# Output of a DFT surrogate (not simulated directly)

According to ML-DFT (r2SCAN), the a-SiO2/a-HfO2 interface with Be–Na oxide interlayer (cation ratio 75:25) (remark: a learned potential made the glass; this method failed a lab check; the HfO2 is largely crystalline) has a shift in threshold voltage of -0.41 V.